Output of a DFT surrogate for materials that may not exist:

At the ML-DFT-r2SCAN level, tetragonal Zr3Pd4Bi4 [I-42m, no. 121] shows a r2SCAN band gap without spin-orbit coupling of 0.51 eV.
According to ML-DFT-r2SCAN, monoclinic Rb3PrYScO6 [C2/m, no. 12] (at 300 K) has a phonon frequency below which 50% of the heat is carried of 64.4 1/cm.
At the ML-r2SCAN and r2SCAN+rVV10 level, monoclinic Ni(AsF6)2 [C2/m, no. 12] shows an ionic dielectric constant of 1.97.
According to ML-DFT-r2SCAN, orthorhombic Sc2HfP [Cmcm, no. 63] has a λ × ρ_0 of 23.5 ×10⁻¹⁶ Ω m².